Machine-learning estimates, not calculations

InGaZnO4 [P2/m], Ca on In's site next to interstitial H, an ordered alloy by surrogate HSE -> complex binding energy for n-type limit, EF = Ec (positive if bound) 0.7 eV
wurtzite gallium nitride, (Hf_Ga–F_N) defect complex by ML-HSE (remark: shallow levels aren't counted) -> ε(3+/+) − Ev 1.89 eV
zinc-blende InP [F-43m], Ga on P's site next to P on In's site by ML-estimated HSE -> complex binding energy for neutral pair from neutral constituents (positive if bound) 2.5 eV
β-silicon nitride, (C_i–Ta_Si) defect complex by estimated HSE -> complex binding energy for (Ta_Si–C_i)^0 from Ta_Si^+ + C_i^- (positive if bound) 2.16 eV
2H-molybdenum disulfide [P63/mmc, No. 194], (Zn_Mo–Si_Mo) defect complex by ML-estimated HSE (remark: shallow levels aren't counted) -> ε(2−/3−) − Ev 1.19 eV
Si2N2O (disilicon dinitride oxide) [Cmc21, No. 36], (Mn_i–P_Si) defect complex by ML-HSE -> complex binding energy for (P_Si–Mn_i)^2- from P_Si^- + Mn_i^- (positive if bound) 1.88 eV
zinc-blende ZnSe [F-43m], As on Se's site next to Li on Zn's site by surrogate HSE (remark: shallow levels aren't counted) -> ε(+/0) − Ev 0.01 eV
GaP [F-43m], Te migration by the vacancy mechanism, zinc-blende, on P's site, paired with a vacancy of P, charge -2 by ML-r²SCAN -> migration barrier 3.34 eV
ZnTe (zinc telluride) [F-43m, No. 216], N interstitial migration, zinc-blende, charge state -2 by ML-predicted r²SCAN -> migration barrier 1.16 eV
B4 zinc oxide, (V_O–C_Zn) defect complex by ML-estimated HSE -> complex binding energy for n-type limit, EF = Ec (positive if bound) 0.91 eV
cuprite cuprous oxide, (F_i–Y_Cu) defect complex by ML-estimated HSE -> complex binding energy for neutral pair from neutral constituents (positive if bound) 1.99 eV
β-gallium oxide [C2/m, No. 12], (Li_i–Sn_Ga) defect complex by surrogate HSE (remark: shallow levels aren't counted) -> ε(2+/0) − Ev 4.13 eV
Ge (germanium) [Fd-3m, No. 227], migration of the Se_Ge–V_Ge pair, diamond-cubic, charge state +1 by estimated r²SCAN -> migration barrier 1.38 eV
monoclinic hafnium oxide [P21/c, No. 14], (Re_Hf–I_O) defect complex by ML-estimated HSE -> complex binding energy for (I_O–Re_Hf)^3- from I_O^- + Re_Hf^2- (positive if bound) 1.63 eV
zinc-blende ZnS, (C_S–Ag_Zn) defect complex by surrogate HSE -> complex binding energy for (Ag_Zn–C_S)^- from Ag_Zn^- + C_S^0 (positive if bound) 0.59 eV
wurtzite beryllium oxide, (N_O–Li_Be) defect complex by ML-HSE (remark: shallow levels aren't counted) -> ε(−/2−) − Ev 4.24 eV
cubic indium oxide, (H_i–Cu_i) defect complex by surrogate HSE -> complex binding energy for n-type limit, EF = Ec (positive if bound) -0.11 eV
4H-silicon carbide, (Be_i–Al_Si) defect complex by ML-HSE -> complex binding energy for n-type limit, EF = Ec (positive if bound) 0.19 eV
NiSi (nickel monosilicide) [Pnma, No. 62], migration of the Li_Ni–V_Ni pair, orthorhombic by estimated r²SCAN -> migration barrier 2.27 eV
cubic diamond (carbon), (Se_C–Br_C) defect complex by estimated HSE (remark: shallow levels aren't counted) -> ε(+/0) − Ev 3.19 eV
HfZrO4 (HZO) [Pc, No. 7], (P_Hf–K_Hf) defect complex, compositionally ordered alloy by ML-predicted HSE -> complex binding energy for (K_Hf–P_Hf)^4- from K_Hf^3- + P_Hf^- (positive if bound) 0.35 eV
diamond cubic Si [Fd-3m], Pd on Si's site next to Zr on Si's site by ML-HSE -> complex binding energy for (Pd_Si–Zr_Si)^2+ from Pd_Si^2+ + Zr_Si^0 (positive if bound) 0.55 eV
cubic calcium fluoride, (V_Ca–Be_Ca) defect complex by ML-HSE -> complex binding energy for (Be_Ca–V_Ca)^+ from Be_Ca^+ + V_Ca^0 (positive if bound) 1 eV
hexagonal boron nitride, (Mn_i–Ga_B) defect complex by surrogate HSE -> complex binding energy for (Ga_B–Mn_i)^+ from Ga_B^0 + Mn_i^+ (positive if bound) 1.01 eV
alpha-quartz SiO2 [P3221], P on Si's site next to interstitial Li by ML-predicted HSE -> complex binding energy for n-type limit, EF = Ec (positive if bound) 0.44 eV
w-aluminum nitride, (S_N–As_N) defect complex by estimated HSE (remark: shallow levels aren't counted) -> ε(3+/2+) − Ev 0.33 eV
alpha-alumina [R-3c, No. 167], (Zn_Al–Sn_Al) defect complex by surrogate HSE -> complex binding energy for neutral pair from neutral constituents (positive if bound) 5.56 eV
rutile SnO2 [P42/mnm], Be on Sn's site next to Mg on Sn's site by ML-HSE (remark: shallow levels aren't counted) -> Ec − ε(3−/4−) 0.12 eV
WS2 [P63/mmc], Hf migration by the interstitial mechanism, bulk 2H, charge 0 by surrogate HSE -> migration barrier 1.56 eV
rhombohedral lanthanum aluminate [R-3c, No. 167], (Ti_Al–In_Al) defect complex by ML-HSE (remark: shallow levels aren't counted) -> ε(+/0) − Ev 4.05 eV
TiO2 (titanium dioxide) [I41/amd, No. 141], As interstitial migration, anatase, charge state +1 by surrogate r²SCAN -> migration barrier 1.17 eV
zinc-blende cadmium telluride [F-43m, No. 216], (W_Cd–Sc_Cd) defect complex by estimated HSE -> complex binding energy for (Sc_Cd–W_Cd)^+ from Sc_Cd^+ + W_Cd^0 (positive if bound) 0.12 eV